We used a machine-learned model to estimate what the named method would give for every value below; these are not calculations or measurements. Some random noise has been added.

With exchange and correlation described by surrogate HSE06, the trap binding energy (last interstitial only, all species neutral, positive if trapped) for the N2V cluster in germanium after capturing an extra Cr atom between lattice sites is 3.5 eV.
Estimated pair binding energy (energy of the isolated neutral defects minus that of the neutral pair) for the Li-on-Si substitution immediately neighbouring Ru at an interstitial site in SiGe (F-43m) (surrogate HSE06): 2.5 eV.
The surrogate HSE06 number for the binding energy (cost of moving the two defects far apart, all species neutral) of substitutional Ag on the Ge site and Mn at an interstitial site in adjacent positions in the SiGe, ordered as zinc blende (the real alloy is random) lattice is 1.7 eV.
For the neutral-pair binding energy (positive when the pair is more stable than its separate neutral parts) for O substituting for Ge with Cd substituting for Ge as its nearest neighbour in SiGe (F-43m), the surrogate HSE06 value is about 1.6 eV.
For a substitutional Li atom as a nearest neighbour of one Co atom in place of a host Ge atom in Ge, we find the surrogate HSE06 defect-pair binding energy (all species neutral, positive for attraction) to be 0.78 eV.
Next is a monovacancy with three Sn substituted in its first shell in Si after capturing an extra O atom between lattice sites (remark: all defects neutral), where surrogate HSE06 puts the binding energy of the added interstitial at about 1.50 eV.
As for the Ca_Ge substitutional defect in the first coordination shell of Zr at a site normally held by Ge in Ge (Fd-3m), the neutral-state binding energy with surrogate HSE06 comes out at 2.3 eV.
The value we adopt for the surrogate HSE06 binding energy (neutral pair relative to its separate neutral parts, positive if bound) of the 1NN complex of substitutional Ru with Sc at an interstitial site in Si (Fd-3m) is 1.50 eV.
In the case of the vacancy-centred C2B2V cluster in Si, the overall cluster binding energy (all species neutral, positive when more stable than the fully separated parts) from surrogate HSE06 is 2.1 eV.
With surrogate HSE06, the incremental interstitial binding energy for interstitial Fe added to the Zn4V cluster in silicon (remark: all defects neutral) is 2.30 eV.
For Sr at a site normally held by Ge directly beside the N interstitial in SiGe (remark: all defects neutral), we find the surrogate HSE06 pair binding energy to be about 2.4 eV.
In the case of the first-neighbour pair formed by the Cu interstitial and Zn at an interstitial site in germanium, the neutral-pair binding energy from surrogate HSE06 is 0.9 eV.
In this work, the binding energy (energy released when two neutral defects form a neutral pair) for an interstitial Co atom and Ag on a host lattice site in adjacent positions in the silicon lattice at the surrogate HSE06 level is about 1.54 eV.
Question: For the 1NN complex of interstitial O with one Mn atom in an interstitial position in SiGe (F-43m), what is the neutral-pair binding energy in surrogate HSE06? Answer: 0.45 eV.
Within the surrogate HSE06 approximation, the defect-pair binding energy (all species neutral, positive for attraction) for one Cl atom in an interstitial position and interstitial Na in adjacent positions in the germanium lattice takes the value 1.34 eV.
Surrogate HSE06 interstitial trapping energy (energy before capture minus energy after, neutral charge states throughout) for interstitial vanadium added to a vacancy whose nearest neighbours include three Se in Si (Fd-3m): 1.66 eV.
The surrogate HSE06 data give the binding energy of the added interstitial for a vacancy with two Te on neighbouring lattice sites in silicon after capturing one S atom in an interstitial position (remark: all defects neutral) as 3.5 eV.
